Every entry in this file is a machine-learned estimate of what the listed functional would return, not a calculated or measured result. Some random noise has been added.

Within ML-estimated r2SCAN+rVV10, the relaxed separation work for the interface between Ag (111) and C49-type TiSi$_2$ (001) containing 0.79 ML of oxygen (remark: this method has passed no lab check, and failed one on pairs that react) comes to 0.6 J/m².
The ML-estimated r2SCAN+rVV10 data give the work of separation (relaxed, with the impurity staying on whichever surface gives the lower energy) for the Au (001)/IrSi (011) interface with sulfur at a dose of 1.0e15 cm^-2 (remark: this method has passed no lab check, and failed one on pairs that react) as about 0.9 J/m².
With the ML-estimated r2SCAN functional, the work of separation after relaxation for Ir (001) on ZrSiO$_4$ (100) with 1/2 ML of manganese where the two meet (remark: not checked against measurements) works out to 1.3 J/m².
In this work, the interfacial work of separation for Be (0001) on KBr (110) with oxygen at a coverage of 0.35 ML between them (remark: not checked against measurements) at the ML-estimated r2SCAN level is 0.4 J/m².
